Approximate values from a learned model for real and hypothetical materials (not calculations).

1. HfSi3 on amorphous SiO2: ML-r²SCAN (remark: a learned potential made the glass; this method failed a lab check) WF_eff 4.24 eV